compound	symmetry	case	theory	remark	result
MnZr(BO3)2	#148	-	ML-r2SCAN+U	without LO-TO splitting	highest optical phonon frequency at Γ 1240 cm^-1
CuAg4Zn5	#123	-	ML-r²SCAN	-	B0 112 GPa
crystalline VHfN2 on amorphous HfO2 with 7 O/nm² between them	-	-	ML-r²SCAN	a learned potential made the glass	work per unit area to separate the interface without relaxation 4.28 J/m2
Cd15PdTe15	#31	cadmium–palladium anti-site defect pair, charge: 0	ML-r²SCAN	-	formation energy of a close antisite pair 0.26 eV
CaHfTlZn17Hg	#107	-	ML-r²SCAN	-	shear modulus 36.0 GPa
SiONH	#190	-	ML-HSE06	-	ε_inf 2.65
CaLa3Ce2N12	P2/c	-	ML-r²SCAN	-	shear modulus 44.0 GPa
GaAsSb (25% Sb)/InGaAs (18.75% In) heterostructure, coherently strained to (001)-oriented InP	-	-	ML-HSE06 with spin–orbit coupling	this method failed a lab check	barrier height for holes going from GaAs0.75Sb0.25 to In0.1875Ga0.8125As 0.19 eV